Values estimated by a neural network for possibly hypothetical materials (not simulated directly):

At the ML-r2SCAN+rVV10 level, a C₄H₇AsO₂S₂(1 1 0) slab in Fdd2 shows a valence band maximum below the vacuum level of 5.71 eV.
According to ML-r2SCAN+rVV10, a Zr₂Si₆Bi₂S₁₉(0 1 0) slab in Cc has a valence band maximum below the vacuum level of 6.16 eV.
According to ML-DFT-r2SCAN, a Mg₂Ga₂Te₂Se₃(01-11) slab in P-3m1 has a valence band maximum below the vacuum level of 5.52 eV.
At the ML-r2SCAN+rVV10 level, a Tl₂CuVSe₄(1 3 0) slab in C222₁ shows a valence band maximum below the vacuum level of 5.15 eV.